Formula; Space group; Case; Theory; Remark; Result
V3Ir/AlN(0001) contact; -; -; ML-r2SCAN with HSE06 band edges; this method failed a lab check; electron barrier 2.63 eV
orthorhombic La2CuAmO5; Ima2; -; ML-r2SCAN; -; bulk modulus 120 GPa
monoclinic BiV5O14; C2/c; Va_O; ML-r2SCAN with HSE06 band edges; further charges may be stable; transition level above valence band (+1/0) 3.33 eV
hexagonal In3PO4; P63; F_O, at the defect's most favorable μ limit; ML-r2SCAN with HSE06 band edges; further charges may be stable; formation energy with Fermi level in mid gap 1.11 eV
(10-1)-oriented monoclinic K3HTe2O8 surface; C2/c; from the bulk band edges; ML-r2SCAN; -; ionization energy 6.32 eV
Ra4Ti3Nb2O15; P21/c; neutral O vacancy, O-rich; ML-r2SCAN; -; formation energy 5.21 eV
ZnSe1−xTex (x = 0.625)/InxAl1−xAs (x = 0.25) interface grown on In0.125Ga0.875As(001); -; -; ML-HSE06 + spin-orbit coupling; this method failed a lab check; hole barrier from the first layer into the second 0.27 eV
Ba8Ru4WTeO24; C2/m; -; ML-HSE06; -; predicted band gap 1.88 eV
monolayer HfS2 on Tl(10-10); -; -; ML-r2SCAN+rVV10 with HSE06 band edges; this method failed a lab check; electron barrier 0.24 eV
SnAl2Se3Te; P1; -; ML-r2SCAN; without LO-TO splitting; highest zone-center phonon 385 cm⁻¹
Cd(0001)/Si-terminated RuSi(111) interface; -; -; ML-r2SCAN+rVV10; this method failed a lab check; work of separation 1.64 J/m²
tetragonal BeSiAs2; I-42d; Li_Be; ML-HSE06; further charges may be stable; transition level above valence band (0/-1) 0.05 eV
HoTe; Fm-3m; (100) surface; ML-r2SCAN+rVV10; -; work function 3.24 eV
Ta3B4/AlGaAs2(001) contact; -; -; ML-r2SCAN; -; interface energy 1.77 J/m²
(210)-oriented cubic TaCu4Ag surface; F-43m; -; an ML model of the study of adsorption in HSE06+D4 (starting from r2SCAN's structures); -; adsorption energy of S by HSE06+D4 -2.86 eV
Fe(110)/WSSe monolayer (S side down) junction; -; -; ML-r2SCAN+rVV10; -; unrelaxed work of separation 1.40 J/m²